These calculated values have been blurred a little, so none is exact.

What does approximate DFT-HSE06 give for the (0 0 1) in-plane migration barrier of Zn migration by the interstitial mechanism in BeO (P63mc, wurtzite, charge +2)? about 1.57 eV.
The short answer is that the approximate DFT-HSE06 migration barrier along [0 0 1] for He<sub>i</sub> migration in rutile titanium(IV) oxide (q = 0) is about 0.16 eV.
The value we adopt for the approximate DFT-r2SCAN (0 0 1) in-plane migration barrier of Li<sub>i</sub> migration in ordered zinc-blende As<sub>2</sub>GaIn (q = +1) is about 0.93 eV.
Modelling Sb<sub>i</sub> migration in ordered zinc-blende GeSi (q = -1) with approximate DFT-HSE06, one finds that the (1 -1 -1) in-plane migration barrier is about 1.12 eV.
Question: For Zn<sub>i</sub> migration in ordered zinc-blende GeSi (q = +2), what is the energy barrier for three-dimensional migration in approximate DFT-HSE06? Answer: 0.7 eV.
Question: For Ag migration by the interstitial mechanism in TiO2 (I41/amd, anatase, charge +1), what is the energy barrier for three-dimensional migration in approximate DFT-r2SCAN? Answer: 1.0 eV.
This section concerns Fe<sub>i</sub> migration in bulk 2H-tungsten(IV) selenide (q = +1, unpaired electrons: 3), whose (0 0 1) in-plane migration barrier in approximate DFT-HSE06 is 0.0 eV.
For reference, the approximate DFT-r2SCAN (0 0 1) in-plane migration barrier for K<sub>i</sub> migration in tetragonal tin(II) oxide (q = +1) is about 0.58 eV.
Modelling H migration by the interstitial mechanism in ZnSe (F-43m, zinc-blende, charge -1) with approximate DFT-HSE06, one finds that the energy barrier for three-dimensional migration is about 0.79 eV.
